# Machine-learning estimates for known or invented materials (not simulated directly)

Calculations on V$_{3}$SiIrRh$_{5}$ (space group Cmmm, orthorhombic) with ML-r2SCAN meta-GGA (remark: without LO-TO splitting) yield a highest-frequency Γ mode without LO–TO splitting of 318 1/cm.
Calculations on HfO$_{2}$ covered by Al$_{3}$Ti with ML-r2SCAN meta-GGA (remark: a learned potential made the glass) yield an ideal work of separation with unrelaxed surfaces of 2.04 J/m².
Calculations on Sn$_{2}$Mg$_{5}$Ba$_{5}$P$_{2}$ (space group R3m, rhombohedral) with ML-r2SCAN meta-GGA yield a resistivity ρ at 300 K of 112 uOhm cm.
Calculations on Yb3Si5 on F-terminated diamond(001) with ML-r2SCAN meta-GGA yield an energy per unit interface area of -3.07 J/m².
Calculations on Ir$_{8}$In$_{3}$V$_{9}$Ca$_{4}$ (space group R$\bar{3}$m, rhombohedral) with ML-r2SCAN meta-GGA yield a plasma frequency of 1.88 eV.
With ML-r²SCAN with HSE06 band edges, we obtain for Sb on Se's site in PtSnSe (space group Pca21) (in the growth that favours it most) (remark: further charges may be stable) a formation energy ΔE$_{f}$ with the Fermi level at the center of the bandgap of 0.75 eV.
Calculations on a (2 1 0) slab of Ga$_{2}$CrY (space group P2$_{1}$/m, monoclinic) with ML-RPBE yield a DFT-RPBE adsorption energy E$_{ads}$ of N of -0.80 eV.
With ML-r²SCAN+rVV10, we obtain for MnGeBO$_{5}$ (space group P2$_{1}$/m, monoclinic) a predicted bandgap of 1.39 eV.
With ML-r2SCAN meta-GGA, we obtain for TiInSrN$_{3}$ (space group Cc, monoclinic) (temperature: 300) a mean κ$_{lat}$ at 300 K with no phonon–isotope scattering (r2SCAN phonon BTE) of 7.9 W/(m K).
Calculations on NiMoO4 (space group Imma) with ML-r²SCAN+U (remark: without LO-TO splitting) yield a highest-frequency Γ mode without LO–TO splitting of 948 1/cm.
Calculations on a (1 0 $\bar{1}$) slab of MnLa$_{2}$SrO$_{6}$ (space group C2, monoclinic) (from the bulk band edges) with ML-HSE06 hybrid DFT yield an ionisation energy of 5.97 eV.
Calculations on MoTiSi (space group Pnma, orthorhombic) with ML-r2SCAN meta-GGA yield a plasma frequency of 3.07 eV.
Calculations on I4$_{1}$/amd YSi$_{2}$(001) on a P$\bar{3}$m1 BaMg$_{2}$As$_{2}$(0001) substrate with ML-r²SCAN+rVV10 with HSE06 band edges (remark: this method failed a lab check) yield an electron injection barrier of 0.75 eV.
Calculations on H at an interstitial site ($\mathrm{H_{i}}$) in Na$_{2}$S (space group Fm$\bar{3}$m, cubic) with ML-r²SCAN with HSE06 band edges (remark: further charges may be stable) yield a (+1/0) charge transition level above the VBM of 2.16 eV.
Calculations on ZnGaRhO4 (space group Imma) with ML-HSE06 hybrid DFT yield an electronic part of the relative permittivity (ε$_{el}$) of 4.57.
Calculations on Pt$_{7}$CoGe$_{2}$ (space group I4/mmm, tetragonal) with ML-r2SCAN meta-GGA yield a G of 69 GPa.
Calculations on the (001) surface of Fe3Ni3Te2 (space group P21) with ML-r2SCAN meta-GGA yield a work function Φ of 4.26 eV.
Calculations on La$_{3}$Zn$_{2}$Sn$_{3}$SbPt$_{9}$ (space group P4/mmm, tetragonal) with ML-r2SCAN meta-GGA yield a predicted bandgap of 0.00 eV.
Calculations on amorphous Ge19Se81 with ML-r²SCAN+rVV10 (remark: a learned potential made the glass) yield a ΔE$_{f}$ of -0.08 eV atom⁻¹.
With ML-HSE06 hybrid DFT, we obtain for ZnHg$_{3}$Mg$_{4}$Li$_{8}$P$_{8}$ (space group P$\bar{4}$m2, tetragonal) a predicted bandgap of 1.60 eV.
With ML-r2SCAN meta-GGA, we obtain for Al$_{3}$Co$_{4}$Nb (space group R$\bar{3}$m, rhombohedral) a G of 110 GPa.
Calculations on Cu2MgSnTe4 (space group I-42m) with ML-r²SCAN and r²SCAN+rVV10 yield an electronic part of the relative permittivity (ε$_{el}$) of 11.7.
Calculations on Ge$_{48}$Te$_{24}$As$_{20}$Si$_{8}$ glass with ML-r²SCAN+D3 (remark: a learned potential made the glass) yield a formation energy E$_{f}$ of 0.05 eV atom⁻¹.
Calculations on a (2 1 0) slab of CdPd$_{3}$Sr$_{2}$ (space group Pnma, orthorhombic) with ML-r2SCAN meta-GGA yield a work function Φ of 3.04 eV.
With ML-r2SCAN meta-GGA, we obtain for a (3 2 1) slab of RuNi$_{3}$Sc$_{4}$ (space group Im$\bar{3}$m, cubic) a surface energy per unit area of 1.79 J/m².
With ML-r²SCAN+rVV10, we obtain for LiNaK$_{2}$Te$_{2}$ (space group Ibam, orthorhombic) a formation energy of -1.21 eV atom⁻¹.
Calculations on a (1 0 0) slab of TiLi$_{3}$RbTeSe$_{3}$ (space group P2$_{1}$, monoclinic) with ML-r²SCAN+rVV10 yield a surface energy per unit area of 0.30 J/m².
With ML-r2SCAN meta-GGA, we obtain for PuCrS$_{3}$ (space group Pnma, orthorhombic) an incompressibility of 85 GPa.
Calculations on the (010) surface of Sc2Ir3Ga (space group Cmmm) with ML-r2SCAN meta-GGA yield a work function Φ of 4.30 eV.
With ML-r2SCAN meta-GGA, we obtain for an amorphous SiO$_{2}$/HfO$_{2}$ gate stack with 3.6×10¹⁴ cations/cm² in its HgO_x dipole layer (remark: a learned potential made the glass; this method failed a lab check; the HfO2 is largely crystalline) a threshold voltage shift ΔV$_{th}$ of -0.661 V.
Calculations on SiO$_{2}$-Y$_{2}$O$_{3}$-Al$_{2}$O$_{3}$ glass (molar ratio 84.4:8.7:6.9) with ML-r²SCAN+rVV10 (remark: a learned potential made the glass) yield a Young's modulus (Y) of 74 GPa.
With ML-r²SCAN+rVV10, we obtain for CoSn$_{8}$Te$_{7}$ (space group Fm$\bar{3}$m, cubic) an incompressibility of 49.1 GPa.